Q: What does ML-r2SCAN+rVV10 give for R-3m KLuS2(10-14) on R-3m RbTmO2(0001), fit 2 (remark: this method failed a lab check)?
A: The work per unit area to separate the interface into two free surfaces is 0.19 J/m².

Q: What does ML-r2SCAN+rVV10 give for the Hf5Si3(10-10)/SnS2(0001) interface (remark: this method failed a lab check)?
A: The work per unit area to separate the interface into two free surfaces is 3.81 J/m².